Predictions of a model fitted to DFT for real and hypothetical materials (not simulated directly).

a largely disordered ReIr gate electrode on a-SiO2 was studied in ML-r²SCAN (remark: a learned potential made the glass), where its unrelaxed W_sep equals 0.98 J m⁻². The (1 0 1) face of FrLiMgSe2 in I-4m2 was studied in ML-r2SCAN+rVV10, where its surface formation energy equals 0.48 J m⁻².